Approximate values from a learned model for known or invented materials.

Q: What does ML-r2SCAN+rVV10 give for the (21-1) surface of La18Si6CN5 (P2/c)?
A: The work function is 2.64 eV.

Task: estimate the ML-r2SCAN+rVV10 result for C12H11CuMoN3O (P-1).
Answer: shear modulus 7.0 GPa

Q: What does ML-r2SCAN+rVV10 give for a neutral N vacancy in InCo3N2Se3 (P212121) (N-rich)?
A: The defect formation energy is 1.35 eV.

Task: estimate the ML-DFT (r2SCAN) result for a (-112) slab of Cd2V2O7 (P-1, #2).
Answer: surface energy 0.56 J/m2

Q: What does ML-DFT (r2SCAN) give for Ac2ZnF8 (P21/c)?
A: The bulk modulus is 68 GPa.

Q: What does ML-DFT (r2SCAN) give for a-Si0.4Al0.38B0.22O1.58N0.08 (remark: a learned potential made the glass)?
A: The static dielectric constant is 5.18.

Q: What does ML-DFT (r2SCAN) give for KRu3O9 (P21/m)?
A: The energy of formation is -1.06 eV/atom.

Q: What does ML-HSE06 with spin–orbit coupling give for the Hg0.25Zn0.25Mg0.5Se/Ga0.5625Al0.4375As0.5Sb0.5 heterojunction, strained to InP (001) (remark: this method failed a lab check)?
A: The electron barrier from the first layer into the second is 0.68 eV.

Q: What does ML-r2SCAN+rVV10 with HSE06 band edges give for the Bi2O3(−101) (bismite structure)/Sn(100) interface?
A: The electron barrier is 1.28 eV.

Task: estimate the ML-HSE06 with spin–orbit coupling result for the AlGaAs (75% Al)/In0.125Al0.1875Ga0.6875As heterojunction, strained to InP (001) (remark: this method failed a lab check).
Answer: hole barrier from the first layer into the second -0.28 eV

Task: estimate the ML model of the study of a defect (r2SCAN+rVV10, against HSE06's band edges) result for interstitial C in Al2BiP (I-42d) (remark: further charges may be stable).
Answer: defect's formation energy in mid-gap, under the growth that favours it 4.02 eV

Q: What does ML-r2SCAN+D3 give for a-Te67S21Si8As4 (remark: a learned potential made the glass)?
A: The formation energy is -0.03 eV/atom.